Machine-learning estimates for possibly hypothetical materials:

Formula; Symmetry; System; Method; Remark; Result
CaSb2F12; C2, monoclinic; -; ML-HSE06; -; predicted lowest direct energy gap with spin–orbit effects 7.42 eV
Ba3Sr4O7; Immm; N on O's site, in the growth that favours it most; ML-r²SCAN with HSE06 band edges; further charges may be stable; defect formation energy of the 0 charge state for EF at the valence band edge 1.24 eV
ThFeCH; P42/mmc, tetragonal; -; ML-r²SCAN; -; reflectance at 633 nm 49.4 %
Co-Rh-Hf compound Co5RhHf2; Pbam, orthorhombic; -; ML-r²SCAN; -; resistivity–mean free path product along the worst axis 19.7 ×10⁻¹⁶ Ω m²
La4N2Te2S; C2/m, monoclinic; -; ML-r²SCAN; -; vibrational Helmholtz free energy at 50 K 33.6 meV/atom
Sr-Cu-Ag compound SrCu2Ag; I41/acd, tetragonal; -; ML-r²SCAN; -; hydrostatic bulk modulus 52 GPa
ZrZn8Si7Sb4P12; P1; -; ML-r²SCANh; -; predicted band gap with SOC 1.18 eV
barium nickel oxide (Ba4Ni3O10); Cmce, orthorhombic; -; ML-r²SCAN; -; energy advantage of parallel spin alignment over the best alternative arrangement -2 meV per magnetic atom